These calculated values have been blurred a little, so none is exact.

Question: For O incorporated on the Se sublattice paired with Ta incorporated on the W sublattice in 2H-tungsten(IV) selenide, what is the complex binding energy (positive means attraction) for neutral pair from neutral constituents in approximate HSE06? Answer: about 0.71 eV.
Property: solute segregation energy at the strongest trapping site; system: P in Co at 400 K; approximate r²SCAN value: about -1.01 eV.
The entry for Bi substituting for As or P at the In0.5Ga0.5As/InP(001) interface (1.43×10¹⁴ per cm²) records the approximate r²SCAN energy of segregation to the interface from within InP as about -0.03 eV.
Note on As on N's site next to a vacancy of Ga in wurtzite GaN (P63mc) (remark: As_N–v_Ga(0) can rearrange into a lower defect; As_N–v_Ga can rearrange into a lower defect): complex binding energy (positive means attraction) for neutral pair from neutral constituents with approximate HSE06 is about 4.03 eV.
For Ge on a lattice site paired with Sn on a lattice site in diamond cubic elemental silicon (Fd-3m, #227), approximate HSE06 gives the complex binding energy (positive means attraction) for Fermi level in the middle of the gap as about 0.2 eV.
If approximate HSE06 is used for vacancy-assisted diffusion of substitutional B on Si sites in 4H-carborundum (-2 charge state, unpaired electrons: 3), the resulting peak energy of the highest guest-atom jump is 3.8 eV.
System: F incorporated on the O sublattice paired with N incorporated on the O sublattice in baddeleyite-type hafnium dioxide; functional: approximate HSE06; complex binding energy (positive means attraction) for neutral pair from neutral constituents: about 4.2 eV.
Turning to As on N's site next to B on Ga's site in wurtzite GaN (P63mc), the approximate HSE06 complex binding energy (positive means attraction) for neutral pair from neutral constituents amounts to 0.54 eV.
With the approximate HSE06 functional, the complex binding energy (positive means attraction) for neutral pair from neutral constituents for As on Si's site next to P on Si's site in diamond cubic Si (Fd-3m) works out to about 0.23 eV.
For Al incorporated on the Zn sublattice paired with N incorporated on the Te sublattice in zinc-blende ZnTe, the complex binding energy (positive means attraction) for neutral pair from neutral constituents at the approximate HSE06 level of theory is 2.9 eV.
Turning to GaP/Al0.625Ga0.375As0.25P0.75 on GaP(001), the approximate HSE06+SOC valence band offset of GaP with respect to Al0.625Ga0.375As0.25P0.75 amounts to about 0.19 eV.
Estimated E_seg (from bulk Si) for As in place of Ge or Si at the interface of Si0.5Ge0.5 on Si(111) (0.65×10¹⁴ per cm²) (remark: the alloy is an ordered stand-in) (approximate r²SCAN): about 0.0 eV.
Next is ScAg on AlGaSb2(001) (remark: this method failed its lab check), where approximate r2SCAN with HSE06 band edges puts the p-type SBH at 0.3 eV.
The short answer is that the approximate r²SCAN diffusion activation energy Q for vacancy-assisted diffusion of substitutional In on Ni sites in fcc nickel is 2.11 eV.
For Au diffusing interstitially in rhombohedral yttrium oxide fluoride (-1 charge state) (remark: In r2SCAN a form with the displaced host atom further from the guest, or the host further rearranged, lies up to 0.4 eV below the lowest compact form), the migration barrier within the (0 0 1) plane expected from approximate r²SCAN is about 0.60 eV.
The approximate HSE06 prediction for the complex binding energy (positive means attraction) for (F(O)–Vac(In)) (q = -2) formed from F(O) (q = +1) + Vac(In) (q = -3) of F incorporated on the O sublattice paired with an In vacancy defect in cubic indium sesquioxide is about 1.27 eV.
Approximate r2SCAN+rVV10 with HSE06 band edges predicts the conduction band offset of MoTe2 with respect to PbSe for a hexagonal MoTe2(0001)/cubic PbSe(100) junction to be about 0.30 eV.
